Task: estimate the ML-r²SCAN+rVV10 result for Se₀.₉₅Te₀.₀₄P₀.₀₁ glass (remark: a learned potential made the glass).
Answer: average coordination number Z 2.1

Task: estimate the ML-r²SCAN+rVV10 result for amorphous As33Se67 (remark: a learned potential made the glass).
Answer: average coordination number Z 2.3

Task: estimate the ML-r²SCAN+rVV10 result for Te₀.₅₆Se₀.₃₁Si₀.₁₃ glass (remark: a learned potential made the glass).
Answer: average coordination number Z 2.3

Task: estimate the ML-r²SCAN+rVV10 result for Al₀.₄₄Se₀.₃₁Te₀.₂₅ glass (remark: a learned potential made the glass).
Answer: average coordination number Z 3.5

Task: estimate the ML-r²SCAN+rVV10 result for amorphous C53H38Zr9 at 1.723 g/cm³ (remark: a learned potential made the glass; the potential biases the coordination).
Answer: average coordination number Z 3.6

Task: estimate the ML-r2SCAN result for glassy Co₀.₆₃Hf₀.₁₄Mg₀.₁₂P₀.₁₁ (remark: a learned potential made the glass).
Answer: average coordination number Z 12.1

Task: estimate the ML-r2SCAN result for glassy W₀.₇₄Ir₀.₂B₀.₀₆ (remark: a learned potential made the glass).
Answer: average coordination number Z 12.4

Q: What does ML-r2SCAN give for Mo₀.₃₉B₀.₃₄W₀.₁₈N₀.₀₉ glass (remark: a learned potential made the glass)?
A: The average coordination number Z is 10.7.

Q: What does ML-r2SCAN give for glassy Fe₀.₆₄P₀.₃₆ (remark: a learned potential made the glass)?
A: The average coordination number Z is 11.1.

Task: estimate the ML-r2SCAN result for C₀.₇₂B₀.₂₁Ti₀.₀₇ glass (remark: a learned potential made the glass).
Answer: average coordination number Z 5.6

Q: What does ML-r2SCAN give for glassy Co₀.₇₆Ta₀.₁₇Si₀.₀₇ (remark: a learned potential made the glass)?
A: The average coordination number Z is 12.5.

Q: What does ML-r2SCAN give for glassy Fe₀.₈₉B₀.₀₉C₀.₀₂ (remark: a learned potential made the glass)?
A: The average coordination number Z is 12.4.

Task: estimate the ML-r²SCAN+rVV10 result for Si₀.₆₁Te₀.₃₃In₀.₀₆ glass (remark: a learned potential made the glass).
Answer: average coordination number Z 3.4

Q: What does ML-r2SCAN give for glassy Cu₀.₆₂B₀.₂₇Ti₀.₁₁ (remark: a learned potential made the glass)?
A: The average coordination number Z is 11.7.

Task: estimate the ML-r²SCAN+rVV10 result for Ge₀.₄₃S₀.₃₃Te₀.₂₄ glass (remark: a learned potential made the glass).
Answer: average coordination number Z 2.8

Q: What does ML-r²SCAN+rVV10 give for amorphous Ag10Ga58S32 (remark: a learned potential made the glass)?
A: The average coordination number Z is 4.6.

Q: What does ML-r²SCAN+rVV10 give for amorphous Al25Ge45Se30 (remark: a learned potential made the glass)?
A: The average coordination number Z is 3.8.

Task: estimate the ML-r²SCAN+rVV10 result for amorphous As58Ge11Se31 (remark: a learned potential made the glass).
Answer: average coordination number Z 2.8

Task: estimate the ML-r²SCAN+rVV10 result for Se₀.₆₂Te₀.₁₉Ge₀.₁₄Sb₀.₀₅ glass (remark: a learned potential made the glass).
Answer: average coordination number Z 2.4

Q: What does ML-r2SCAN give for P₀.₅₇Zr₀.₃Hf₀.₁₃ glass (remark: a learned potential made the glass)?
A: The average coordination number Z is 8.8.

Q: What does ML-r²SCAN+rVV10 give for amorphous Si28H15W44O13 at 2.380 g/cm³ (remark: a learned potential made the glass; the potential biases the coordination)?
A: The average coordination number Z is 5.5.

Task: estimate the ML-r²SCAN+rVV10 result for silicon-carbon-nitrogen-hydrogen glass (44 at.% Si, 12 at.% C, 38 at.% N and 6 at.% H, 3.029 g/cc) (remark: a learned potential made the glass; the potential biases the coordination).
Answer: average coordination number Z 3.6

Q: What does ML-r²SCAN+rVV10 give for Zr₀.₄₆Se₀.₄Sb₀.₁₄ glass (remark: a learned potential made the glass)?
A: The average coordination number Z is 7.2.

Task: estimate the ML-r2SCAN result for glassy W₀.₇₇Mo₀.₂₃ (remark: a learned potential made the glass).
Answer: average coordination number Z 12.9

Task: estimate the ML-r2SCAN result for glassy Ni₀.₆₉Nb₀.₃₁ (remark: a learned potential made the glass).
Answer: average coordination number Z 12.1

Task: estimate the ML-r2SCAN result for Si₀.₆₇B₀.₁₄Y₀.₁Ga₀.₀₉ glass (remark: a learned potential made the glass).
Answer: average coordination number Z 6.9

Q: What does ML-r2SCAN give for W78Nb9Fe8Si5 glass (remark: a learned potential made the glass)?
A: The average coordination number Z is 12.8.

Task: estimate the ML-r²SCAN+rVV10 result for Te₀.₄₆Ge₀.₂₇As₀.₂₇ glass (remark: a learned potential made the glass).
Answer: average coordination number Z 2.8

Task: estimate the ML-r2SCAN result for amorphous W57N32Pt11 (remark: a learned potential made the glass).
Answer: average coordination number Z 9.3

Task: estimate the ML-r²SCAN+rVV10 result for amorphous Te33Ge32Se35 (remark: a learned potential made the glass).
Answer: average coordination number Z 2.7

Task: estimate the ML-r²SCAN+rVV10 result for amorphous Sn58Sb5Se16Te21 (remark: a learned potential made the glass).
Answer: average coordination number Z 3.3

Q: What does ML-r²SCAN+rVV10 give for Sb₀.₃₃Ge₀.₂₉Te₀.₂₉Se₀.₀₉ glass (remark: a learned potential made the glass)?
A: The average coordination number Z is 3.0.